Approximate values from a learned model for real and hypothetical materials (not first-principles results)

Task: estimate the ML-HSE06+SOC result for the interface of InxAl1−xP (x = 0.75) with AlxGa1−xAs (x = 0.25) grown on InP(001) (remark: this method failed a lab check).
Answer: electron barrier from In0.75Al0.25P into Al0.25Ga0.75As -0.20 eV

Q: What does ML-r2SCAN give for BaBi4Sn3 (P4/mmm)?
A: The plasma energy is 4.76 eV.